Estimates, from a fitted model

Columns: ML-estimated rigidity modulus [GPa]; ML-estimated formation energy [eV/atom]; ML-estimated coefficient of linear thermal expansion [10⁻⁶/K]; ML-estimated bulk modulus [GPa]
Fe0.4Ga0.6 | 57, -0.18, 16.7, 130
K6W6Se2O25 | 19.6, -2.09, 26.0, 41
Sn0.84In0.16O2 | 89, -1.95, 4.6, 200
SrSi2MgO6 | 67, -3.33, 9.8, 100
N2OTi2 | 90, -2.05, 7.2, 200
intermetallic Co2Ga3 | 72, -0.29, 13.5, 150
Co2SnF10 | 22.6, -2.27, 20.0, 22
intermetallic Cu0.75Ir0.25 (Fm-3m) | 62, 0.05, 11.9, 190
Pd4Ge3.61Sb8.39 | 32.3, -0.32, 13.3, 80
Cr2NC | 173, -0.39, 9.4, 290
K4SbF9 | 13.0, -2.86, 30.7, 26
Ti0.25Hf0.75B2 (P6/mmm) | 254, -1.10, 6.1, 250
CaNi2O8 | 27.6, -0.99, 13.4, 48
Li1.5Fe0.5OHSe | 15.7, -1.28, 18.1, 31
LiY2Sn2Ge4 | 33.2, -0.56, 15.8, 65
LiCaGeCl7 | 9.2, -1.77, 26.5, 18
Cr2C (chromium carbide) (Pbcn) | 132, -0.15, 10.0, 240
KCa2SmFe4Se10 | 20.7, -1.11, 16.6, 42
intermetallic TbAlPt | 37.5, -1.15, 11.6, 120
NdTlO3 (neodymium thallium oxide) | 49.6, -2.30, 10.3, 140
Mo2N2O | 116, -0.88, 6.3, 240
SrLa5SbAl2O10 | 53, -3.41, 10.9, 110
Al3TlAg9F19 (aluminum thallium silver fluoride) | 16.4, -2.22, 19.6, 61
MnF (Fm-3m) | 32.7, -2.08, 14.9, 74
Ba2ZnTeGe2S6 | 18.2, -1.25, 12.3, 39
intermetallic LiGa2 | 24.6, -0.25, 22.5, 51
Ti4GeC3 | 140, -0.93, 8.5, 190
Nb0.609Hf0.261B2 (niobium hafnium boride) | 229, -0.81, 6.3, 260
Dy2SrB2S7 | 26.9, -1.59, 11.5, 58
In1.95Sn0.05O3.01 (indium tin oxide) | 64, -1.90, 8.8, 180
Sm2MgAl2O7 | 107, -3.61, 8.7, 180
Ba3Fe2MoO9 | 68, -2.55, 10.9, 140